Machine-learning estimates, not calculations

{"formula": "monoclinic HfO2", "case": "B in place of one Hf atom next to Sn on the Hf site", "xc": "ML-predicted HSE06", "reaction energy gain for B_Hf(-1) + Sn_Hf(0) → B_Hf–Sn_Hf(-1) [eV]": 0.27}
{"formula": "4H-CSi", "case": "complex of Cr at an interstitial site and a vanadium atom occupying a Si lattice site", "xc": "surrogate HSE06", "E_bind for neutral defects (positive means attraction) [eV]": 2.1}